At the ML-r2SCAN+rVV10 level, the tetragonal W₂Pd (107) surface in I4/mmm, no. 139 shows a WF of 4.68 eV.
At the ML-r²SCAN level, the trigonal V₆C₂N (11-22) surface in P-31m, no. 162 shows a WF of 3.71 eV.
According to ML-r²SCAN, the orthorhombic YW₁₅Ru₄₈ (001) surface in Fmm2, no. 42 has a WF of 4.29 eV.
According to ML-r²SCAN, the cubic MnIrCu₂ (111) surface in Fm-3m, no. 225 has a WF of 4.32 eV.
According to ML-r²SCAN, the orthorhombic AgBi (010) surface in Cmcm, no. 63 has a WF of 4.13 eV.
According to ML-r²SCAN, the tetragonal Ba₃V₄Ag₃ (110) surface in P4mm, no. 99 has a WF of 2.68 eV.
According to ML-rev-vdW-DF2, the orthorhombic Y₇Co₂S₂ (001) surface in Imm2, no. 44 has a WF of 2.98 eV.
At the ML-r2SCAN+rVV10 level, the hexagonal Hf₃In₂Cu₂Bi₆As₄ (10-10) surface in P6₃/mmc, no. 194 shows a WF of 4.25 eV.